Machine-learning estimates, not calculations

estimated r²SCAN+rVV10 run on Ni₃C(011̄2) [R3̄c] on YNi₂(110) [Fd3̄m] finished: work of separation = 4 J/m^2
estimated r²SCAN+rVV10 run on Pm-3m SrMg(100) on P42/mnm NiF2(100) (remark: this method failed a lab check: work of separation) finished: work of separation = 1 J/m^2
estimated r²SCAN+rVV10 run on TiH₂(101) [I4/mmm] on Ba₃MgNb₂O₉(011̄1) [P3̄m1] (remark: this method failed a lab check: work of separation) finished: work of separation = 1.2 J/m^2
estimated r²SCAN+rVV10 run on TmTl(111) [Pm3̄m] on TlI(010) [Cmcm] (remark: this method failed a lab check: work of separation) finished: work of separation = 1.1 J/m^2
estimated r²SCAN+rVV10 run on YPt₃(100) [Pm3̄m] on BaSe(100) [Fm3̄m] (remark: this method failed a lab check: work of separation) finished: work of separation = 1.4 J/m^2
estimated r²SCAN+rVV10 run on NdZn(110) [Pm3̄m] on MoC(101̄0) [P6̄m2] finished: work of separation = 3.5 J/m^2
estimated r²SCAN+rVV10 run on Hf(0001) [P6₃/mmc] on MoO₂(101̄) [P2₁/c] finished: work of separation = 4.1 J/m^2
estimated r²SCAN+rVV10 run on ZrO₂(110) [Fm3̄m] on NdSF(001) [P4/nmm] finished: work of separation = 0.8 J/m^2
estimated r²SCAN+rVV10 run on P-62m TaN(11-20) on Fd-3m YPt2(111) finished: work of separation = 2.9 J/m^2
estimated r²SCAN+rVV10 run on Hf₃Si₂(110) [P4/mbm] on Nb₅Te₄(100) [I4/m] finished: work of separation = 2.8 J/m^2
estimated r²SCAN+rVV10 run on WSe₂(0001) [P6₃/mmc] on LaInO₃(100) [Pnma] finished: work of separation = 0.4 J/m^2
estimated r²SCAN+rVV10 run on Sr(0001) [P6₃/mmc] on LaNi₂(100) [Fd3̄m] finished: work of separation = 1.6 J/m^2
estimated r²SCAN+rVV10 run on W₅Si₃(100) [I4/mcm] on RuGe(100) [P2₁3] (remark: this method failed a lab check: work of separation) finished: work of separation = 3.4 J/m^2
estimated r²SCAN+rVV10 run on CuTe(001) [Pmmn] on GeO₂(110) [P4₂/mnm] (remark: this method failed a lab check: work of separation) finished: work of separation = 0.3 J/m^2
estimated r²SCAN+rVV10 run on Ru₅Si₃(010) [Pbam] on SrSn(001) [Cmcm] finished: work of separation = 2 J/m^2
estimated r²SCAN+rVV10 run on Cu(001)/La₂SiO₅(1̄01) stack (remark: this method failed a lab check: a work of adhesion's change between two substrates) finished: work of separation = 1 J/m^2